Neural-network predictions for real and hypothetical materials

We ran ML-r²SCAN on monoclinic Pr₂BS₂OF₃ in P2₁/c (at T = 300 K) and found that its median phonon mean free path for heat conduction is 21 nm. When monoclinic Ba₂As₇I in P2₁/m (at T = 300 K) is calculated with ML-r²SCAN+rVV10, the median phonon mean free path for heat conduction is 15 nm. When tetragonal K₂CaMgSb₂ in P-4m2 (at T = 300 K) is calculated with ML-r²SCAN+rVV10, the median phonon mean free path for heat conduction is 24 nm. When tetragonal BaSrMn₂O₅ in P4/mmm (at T = 300 K) is calculated with ML-r²SCAN+U, the median phonon mean free path for heat conduction is 38 nm. We ran ML-r²SCAN on tetragonal K₃Cd₂H₇Pd₂ in I4/mmm (at T = 300 K) and found that its median phonon mean free path for heat conduction is 11 nm. When monoclinic Ra₂CeSbO₆ in C2/m (at T = 300 K) is calculated with ML-r²SCAN+U, the median phonon mean free path for heat conduction is 4 nm. We ran ML-r²SCAN on monoclinic Ca₃CuMoO₆ in C2/c (at T = 300 K) and found that its median phonon mean free path for heat conduction is 13 nm. When cubic ordered Cs₀.₇₅Rb₀.₂₅Au in Pm-3m (at T = 300 K) is calculated with ML-r²SCAN, the median phonon mean free path for heat conduction is 6 nm. When triclinic Mg₂Ag₂B₃As₃O₁₄ in P-1 (at T = 300 K) is calculated with ML-r²SCAN, the median phonon mean free path for heat conduction is 9 nm. When SrCaTiO4 in I4mm (at 300 K) is calculated with ML-r²SCAN, the median phonon mean free path for heat conduction is 2.4 nm. We ran ML-r²SCAN on NaBa3TaO6 in R-3c (at 300 K) and found that its median phonon mean free path for heat conduction is 38 nm. We ran ML-r²SCAN on orthorhombic La₂TeO₂S₃ in Pnma (at T = 300 K) and found that its median phonon mean free path for heat conduction is 19 nm. When cubic Ba₄Mo₃S₇ in Fm-3m (at T = 300 K) is calculated with ML-r²SCAN, the median phonon mean free path for heat conduction is 36 nm. We ran ML-r²SCAN+U on trigonal HoPtSbO₆ in P-31c (at T = 300 K) and found that its median phonon mean free path for heat conduction is 61 nm. We ran ML-r²SCAN+U on monoclinic Ba₄GdTi₂Ni₂O₁₃ in P2₁ (at T = 300 K) and found that its median phonon mean free path for heat conduction is 26 nm. When rhombohedral Sn₃PtO₈ in R-3m (at T = 300 K) is calculated with ML-r²SCAN+U+rVV10, the median phonon mean free path for heat conduction is 100 nm. When orthorhombic TcIrF₈ in Pbca (at T = 300 K) is calculated with ML-r²SCAN+rVV10, the median phonon mean free path for heat conduction is 18 nm. We ran ML-r²SCAN+rVV10 on monoclinic LaYSiTe₅ in Pm (at T = 300 K) and found that its median phonon mean free path for heat conduction is 15 nm. When orthorhombic NiUO₄ in Imma (at T = 300 K) is calculated with ML-r²SCAN+U, the median phonon mean free path for heat conduction is 20 nm. We ran ML-r²SCAN on rhombohedral NaZnHSe in R-3m (at T = 300 K) and found that its median phonon mean free path for heat conduction is 13 nm. We ran ML-r²SCAN+U on orthorhombic Ni₂CoF₆ in Cmce (at T = 300 K) and found that its median phonon mean free path for heat conduction is 23 nm. When monoclinic CrNiOsRuF₁₂ in P2₁ (at T = 300 K) is calculated with ML-r²SCAN+U, the median phonon mean free path for heat conduction is 24 nm. We ran ML-r²SCAN on orthorhombic Sr₂CrAlO₅ in Cmc2₁ (at T = 300 K) and found that its median phonon mean free path for heat conduction is 26 nm. We ran ML-r²SCAN+rVV10 on rhombohedral CsMg₃Bi₃Te₈ in R-3m (at T = 300 K) and found that its median phonon mean free path for heat conduction is 10 nm.